These calculated values have been blurred a little, so none is exact.

Within the approximate DFT-r2SCAN approximation, the rigid work of separation for the crystalline Ru3Al–ZrO2 interface, with 4.5 interfacial O atoms per nm² (remark: a learned potential made the glass) takes the value 2.18 J/m².
For the pairing energy (neutral pair from neutral constituents, positive if bound) for the Y(Al)–Zn(Al) pair in alpha-Al2O3 (R-3c, no. 167), the approximate DFT-HSE06 value is about 0.3 eV.
In this work, the metastable (0/−) acceptor level below the conduction band for F on O's site next to a vacancy of Si in HfSiO4 (I41/amd) (remark: the host may rearrange around F_O–v_Si(0); F_O–v_Si can rearrange into a lower defect) at the approximate DFT-HSE06 level is 4.66 eV.
Note that the approximate r2SCAN (VASP, relaxed, k points: 4) segregation energy ΔE_seg vs. bulk for an amorphous Ni0.50Ge0.50 contact on Ge (sample 3) with S in place of the Ge atom at site 2 in the film (adjacent to 2 Ni and 3 Ge) is about -1.77 eV.
For substitutional Te on the As site at the In0.5Al0.5As/In0.5Ga0.5As(001) interface (incorporated dose: 1.44x10^14 at/cm2), approximate DFT-r2SCAN gives the ΔE (substituting for As in bulk In0.5Ga0.5As, relative to the main interface site) as about -0.09 eV.
